Approximate values: calculated results with some random noise added.

System: Sb interstitial migration in rutile GeO₂ (net charge +5); functional: approximate DFT-r2SCAN; ΔEm ([0 1 0] direction): about 2.4 eV.
The table lists the approximate r2SCAN+rVV10 with HSE06 band edges valence band discontinuity ΔEv (positive if higher in ZrO₂) for the monoclinic ZrO₂(111̄)/Sr₃SiO₅(101) interface as about -0.84 eV.
For wide model 7 of the a-Ti₀.₅₀(Si,Ge)0.50/Si₀.₅Ge₀.₅ interface with Ga_Ge in plane 3 (site 5, first shell of 2 Ge and 2 Si), the ΦBn shift at the approximate HSE06 (Ansatz, unrelaxed) level of theory is about 0.23 eV.
Approximate DFT-HSE06 | N on the O site (N_O) in rhombohedral LaAlO₃ | metastable donor level (+/0) below Ec | about 4.67 eV
The approximate r2SCAN+rVV10 with HSE06 band edges value of the valence band discontinuity ΔEv (positive if higher in CdSe) for the cubic CdSe(110)/TiCoSb(110) interface is about -1.4 eV.
The predicted valence band discontinuity ΔEv (positive if higher in Rh₂O₃) for the Rh₂O₃(100)/Cs₂S(100) interface, using approximate r2SCAN+rVV10 with HSE06 band edges, is about 0.23 eV.
The table lists the approximate r2SCAN+rVV10 with HSE06 band edges conduction band discontinuity ΔEc (positive if higher in HfS₂) for HfS₂/BiClTe bilayer as 0.1 eV.
At the approximate r2SCAN with HSE06 band edges level, the φBp for a WIr₃/CdS(0001̄) Schottky junction (remark: this method failed its lab check) is 2.0 eV.
If you need the valence band discontinuity ΔEv (positive if higher in AlAs) for the AlAs(110)/Zn₃P₂(100) interface, approximate r2SCAN+rVV10 with HSE06 band edges gives about -0.4 eV.
Turning to W₀.₂₅Mo₀.₇₅Se₂/WTeS bilayer, the approximate r2SCAN+rVV10 with HSE06 band edges conduction band discontinuity ΔEc (positive if higher in Mo₀.₇₅W₀.₂₅Se₂) amounts to about 0.9 eV.
This section concerns migration of the La_In–Vac_In pair in bixbyite In₂O₃ (triply negative), whose 3D migration barrier in approximate DFT-HSE06 is about 2.6 eV.
Approximate DFT-r2SCAN lowest energy found at a separation of 4.94 Å relative to the nearest-neighbor pair (charge state 0) for Na on Sn's site next to Y on Sn's site in alpha-SnO (P4/nmm): 0.09 eV.
For Bi substituting for As at the Al₀.₅Ga₀.₅As/GaAs(001) heterointerface (1.56×10¹⁴ per cm²), the change in band lineup (Al₀.₅Ga₀.₅As minus GaAs) expected from approximate DFT-HSE06 is 0.0 eV.
Here the valence band discontinuity ΔEv (positive if higher in SrTiO₃) for SrTiO3/LaAl0.75Sc0.25O3 on LaAl0.75Sc0.25O3(001) is given by approximate dielectric-dependent hybrid + SOC as 0.2 eV.
We consider S in place of Ge or Si at the interface of Ge on Si0.25Ge0.75(001) (1.59×10¹⁴ per cm²) (remark: the alloy is an ordered stand-in), for which the approximate DFT-HSE06 E_seg (from bulk Ge) is about -0.15 eV.
Modelling Al on Zn's site next to a vacancy of S in zinc-blende ZnS (F-43m) with approximate DFT-r2SCAN, one finds that the metastable donor level (+/0) above Ev is about 2.44 eV.
In this work, the 3D migration barrier for Ar migration by the interstitial mechanism in Ge (Fd-3m, diamond-cubic, charge 0) at the approximate DFT-HSE06 level is 0.91 eV.
